formula, symmetry, theory, remark, result
Fm3̄m ErSb(100) contact on P4₃2₁2 Y₂Ge₂O₇(001), -, ML-r2SCAN+rVV10 with HSE06 band edges, this method failed a lab check; 4f levels left out, n-type Schottky barrier 0.95 eV
Be₁₇Ni₂, Ima2, ML-r2SCAN meta-GGA, -, predicted band-gap energy 0.00 eV
(100)-oriented C₈H₂CdCl₂O₄ surface, P2₁/c, ML-r2SCAN meta-GGA, -, surface energy per unit area 0.12 J/m^2
PdSn3 on ZnO(000-1), -, ML-r2SCAN with HSE06 band edges, this method failed a lab check, n-type Schottky barrier 0.27 eV